trigonal YAlSO6 (P-31c); ML-r2SCAN meta-GGA; E-modulus 243 GPa
SnNb3 (Pm-3m); ML-r2SCAN meta-GGA; E-modulus 128 GPa
hexagonal SiIn (P6/mmm); ML-r2SCAN meta-GGA; E-modulus 73 GPa
tetragonal YCu2 (I4/mmm); ML-r2SCAN meta-GGA; E-modulus 75 GPa
tetragonal Y2RuBa3Ge4 (P-4m2); ML-r2SCAN meta-GGA; E-modulus 49.5 GPa
orthorhombic GaBiSbPb (Ibam); ML-r²SCAN+rVV10; E-modulus 41.2 GPa
monoclinic KHf3BiH4O11 (C2/c); ML-r²SCAN+rVV10; E-modulus 108 GPa
hexagonal La2MnAl3 (P63/mmc); ML-r2SCAN meta-GGA; E-modulus 114 GPa